Rough figures, taken from calculations and perturbed at random

At the approximate HSE06 level, a complex of N at an interstitial site and Ta occupying one Hf site at nearest-neighbour separation in monoclinic HfO2 (remark: Ta_Hf–N_i can rearrange into a lower defect) shows a position of the +2/0 level above the VBM of 1.89 eV.
At the approximate HSE06 level, Ga on the Si site next to S substituting for O in alpha-quartz SiO2 in P3221 shows a binding energy of the 0 complex of 1.75 eV.
At the approximate HSE06 level, Sb on Si's site next to interstitial Cl in silicon (remark: Sb_Si–Cl_i(+2) is lower with its parts further apart) shows a (+2/0) level measured from the valence band maximum of 0.49 eV.
According to approximate HSE06, the 1NN complex of the Sc_Zr substitutional defect with one Mg atom in place of a host Zr atom in monoclinic ZrO2 has a binding energy of the complex formed via Mg_Zr(-2) + Sc_Zr(-1) → Mg_Zr–Sc_Zr(-3) of -0.39 eV.
According to approximate HSE06, the first-neighbour pair formed by the O vacancy and the V_Al defect in sapphire (Al2O3) (remark: v_Al can rearrange into a lower defect) has a pair binding energy at total charge -2 of 1.66 eV.
According to approximate HSE06, Fe at a site normally held by Ga as a nearest neighbour of the Si-on-Ga substitution in β-Ga2O3 has a ε(+2/+1) referenced to the valence band edge of -0.09 eV.
At the approximate HSE06 level, the 1NN complex of one Si atom in place of a host C atom with one B atom in place of a host C atom in 4H-SiC shows a neutral complex dissociation energy of 0.29 eV.
According to approximate HSE06, a single N vacancy in the first coordination shell of the Si-on-B substitution in h-BN in P63/mmc has a binding energy (positive if they attract) (Si_B(+1) + v_N(+1) → Si_B–v_N(+2)) of 0.28 eV.
At the approximate r2SCAN level, Ge(i) in charge state +4 in AlN (wurtzite) (remark: In r2SCAN a form with the displaced host atom further from the guest, or the host further rearranged, lies up to 0.5 eV below the lowest compact form) shows a migration energy (within the (0 0 1) plane) of 2.46 eV.
At the approximate HSE06 level, a nitrogen interstitial beside oxygen in place of one nitrogen atom in wurtzite GaN (remark: O_N–N_i(-2) has rearranged away from the named sites) shows a transition level for 0/-2 relative to the VBM of 2.64 eV.
At the approximate HSE06 level, Al on Ge's site next to Sb on Ge's site in tetragonal GeO2 shows a binding energy when E_F lies at the conduction band's bottom of 0.26 eV.
At the approximate r2SCAN level, the +5 state of the interstitial Ta atom in wurtzite ZnO (remark: In r2SCAN a form with the displaced host atom further from the guest, or the host further rearranged, lies up to 0.8 eV below the lowest compact form) shows a long-range migration barrier (within the (0 0 1) plane) of 1.47 eV.
At the approximate HSE06 level, F substituting for S directly beside Re on the Mo sublattice in bulk 2H-MoS2 shows a (+1/0) level measured from the valence band maximum of -0.3 eV.
At the approximate HSE06 level, the Mg-on-Hf substitution adjacent to a single C atom replacing O in Hf0.5Zr0.5O2 in hafnia's polar orthorhombic form, with Hf and Zr in alternate (001) planes (remark: the host may rearrange around C_O(+4)) shows a binding energy (positive if they attract) (C_O(+4) + Mg_Hf(-2) → C_O–Mg_Hf(+2)) of 3.1 eV.
At the approximate HSE06 level, the Ti_Si-V_N complex in β-Si3N4 shows a distance of the +3/+1 level below the conduction band of 5.67 eV.
At the approximate HSE06 level, vacancy-assisted Ca on Zn sites (with V_Zn), q = -2 in ZnS (zinc-blende) (remark: The r2SCAN search in 216 sites also met a path whose top is at only about 1.3 eV) shows a long-range migration barrier (in all three dimensions) of 1.79 eV.
According to approximate HSE06, the 1NN complex of the V_Cd defect with substitutional Br on the Te site in zinc-blende CdTe has a +1/-1 level, VBM-referenced of 0.66 eV.
At the approximate HSE06 level, a nearest-neighbor pair of S in place of one P atom and Be in place of one In atom in zinc-blende InP in F-43m shows a complex binding energy with E_F at the conduction band's bottom of 0.32 eV.
According to approximate HSE06, Si on Ga's site next to a vacancy of Ga in zinc-blende GaP (remark: Si_Ga–v_Ga can rearrange into a lower defect; v_Ga can rearrange into a lower defect) has a binding energy of the complex formed via Si_Ga(+1) + v_Ga(-1) → Si_Ga–v_Ga(0) of 0.75 eV.